Surrogate-model predictions

When Al on Zn's site next to Si on Zn's site in ZnTe [F-43m] is calculated with ML-hybrid DFT (HSE06), the association energy (E_F at the CBM, isolated defects minus complex) is 0.76 eV.
When the (N_O + F_i) complex in hafnon (hafnium orthosilicate) is calculated with ML-estimated hybrid DFT (HSE06) (remark: shallow levels aren't counted), the (2−/−) level relative to the valence band maximum is 3.36 eV.